Surrogate-model predictions (not simulated directly)

Crystal; Functional; Remark; W_sep [J/m²]
cubic ZnS (110) with a cubic VN (100) overlayer; ML-r2SCAN+rVV10; this method failed a lab check; 0.56
tetragonal NiSi3P4 (100) with a fcc Cu (100) overlayer; ML-r2SCAN+rVV10; this method failed a lab check; 2.21
cubic antiperovskite Ca3PN (100) with a bcc V (110) overlayer, lattice match 3; ML-r2SCAN+rVV10; this method failed a lab check; 2.27
tetragonal CuGaSe2 (110) with an orthorhombic CuTe (001) overlayer; ML-r2SCAN+rVV10; this method failed a lab check; 0.26
zinc-blende BeTe (100) with a tetragonal YSi2 (001) overlayer, lattice match 2; ML-r2SCAN+rVV10; this method failed a lab check; 1.10
cubic BeS (110) with an orthorhombic Sr3GeO (100) overlayer; ML-r2SCAN+rVV10; this method failed a lab check; 0.57
rhombohedral CaCN2 (01-12) with a monoclinic Lu2WO6 (001) overlayer; ML-r2SCAN+rVV10; this method failed a lab check; 1.30
tetragonal CdAs2 (110) with a rutile IrO2 (110) overlayer; ML-r2SCAN+rVV10; this method failed a lab check; 1.72